These calculated values have been blurred a little, so none is exact

Q: What does approximate HSE06 give for the Cu-Ba pair (Cu_i–Ba_Hf) in monoclinic HfO2 (#14)?
A: The E_c − ε(1-/0) is 3.06 eV.

Task: estimate the approximate HSE06 result for C on O's site next to Y on Zr's site in HfZrO4 (Pc) (an ordered alloy).
Answer: E_c − ε(2-/1-) 2.08 eV